Learned estimates of DFT results for possibly hypothetical materials (not simulated directly):

When amorphous Si62La19Lu19 oxynitride with 50% N is calculated with ML-r²SCAN+rVV10 (remark: a learned potential made the glass), the density is 4.95 g/cm³.